Machine-learning estimates, not calculations

crystal & space group & case & method & remark & result \\
\hline
4H-silicon carbide & #186 & (Cl_{C}–Pt_{C}) defect complex & ML-predicted DFT-HSE06 & shallow levels aren't counted & trap level E_t − E_v (4+/3+) 0.2 eV \\
HfO2 & Pca21 & vacancy of O next to interstitial Mn & ML-DFT-HSE06 & shallow levels aren't counted & trap level E_t − E_v (0/−) 4.65 eV \\
corundum alumina & #167 & migration of the chromium interstitial, q=0 & ML-DFT-HSE06 & - & migration barrier 2.92 eV \\
monoclinic zirconia & #14 & diffusion of oxygen-site arsenic via oxygen vacancies, q=-1 & estimated DFT-r2SCAN & - & migration barrier 2.86 eV \\
Si (silicon) & - & (Zn_{Si}–N_{i}) defect complex & estimated DFT-HSE06 & shallow levels aren't counted & trap level E_t − E_v (+/0) 0.28 eV \\
GaN (gallium nitride) & - & (C_{Ga}–Y_{Ga}) defect complex & ML-estimated DFT-HSE06 & - & association energy (positive if bound) for (C_{Ga}-Y_{Ga})× from C_{Ga}• + Y_{Ga}× + e⁻ 0.75 eV \\